# ML estimates for known or invented materials (not calculations)

When amorphous 89.5SnO2·10.5In2O3 is calculated with ML-r²SCAN+rVV10 (remark: a learned potential made the glass), the Young's modulus is 126 GPa.
We ran ML-r²SCAN on amorphous Co55Ni22Ta16Zr7 (remark: a learned potential made the glass; the modulus is about 15% above a fully relaxed glass's) and found that its Young's modulus is 150 GPa.
When amorphous Ge22Se37Te41 is calculated with ML-r²SCAN+rVV10 (remark: a learned potential made the glass), the Young's modulus is 17 GPa.
We ran ML-r²SCAN+rVV10 on amorphous Zr9S66Te25 (remark: a learned potential made the glass) and found that its Young's modulus is 17 GPa.
When amorphous Ta85Al11O4 at 2.511 g/cm³ is calculated with ML-r²SCAN+rVV10 (remark: a learned potential made the glass), the Young's modulus is 175 GPa.
When amorphous Ge33Si19Te48 is calculated with ML-r²SCAN+rVV10 (remark: a learned potential made the glass), the Young's modulus is 30 GPa.
When amorphous Ca72W20La4Ti4 is calculated with ML-r²SCAN (remark: a learned potential made the glass; the modulus is about 15% above a fully relaxed glass's), the Young's modulus is 22 GPa.
We ran ML-r²SCAN+rVV10 on amorphous Nb39Lu29Al23Hf9 oxide (remark: a learned potential made the glass) and found that its Young's modulus is 107 GPa.
We ran ML-r²SCAN on amorphous Ca70Ta17Cu13 (remark: a learned potential made the glass; the modulus is about 15% above a fully relaxed glass's) and found that its Young's modulus is 22 GPa.
We ran ML-r²SCAN on amorphous B36Ta34Si19Al11 (remark: a learned potential made the glass; the modulus is about 15% above a fully relaxed glass's) and found that its Young's modulus is 214 GPa.
When amorphous N (density 3.149 g/cm³) is calculated with ML-r²SCAN+rVV10 (remark: a learned potential made the glass), the Young's modulus is 397 GPa.
We ran ML-r²SCAN+rVV10 on amorphous Bi49Zr45La6 oxide (remark: a learned potential made the glass) and found that its Young's modulus is 75 GPa.
We ran ML-r²SCAN+rVV10 on amorphous Mg0.66P0.34O1.378N0.088 (remark: a learned potential made the glass) and found that its Young's modulus is 100 GPa.
When amorphous Hf53Mg21Sr14B12 oxide is calculated with ML-r²SCAN+rVV10 (remark: a learned potential made the glass), the Young's modulus is 115 GPa.
We ran ML-r²SCAN+rVV10 on amorphous Ge53As9In12Te26 (remark: a learned potential made the glass) and found that its Young's modulus is 46 GPa.
When amorphous 74Y2O3-26Ta2O5 (mol%) is calculated with ML-r²SCAN+rVV10 (remark: a learned potential made the glass), the Young's modulus is 112 GPa.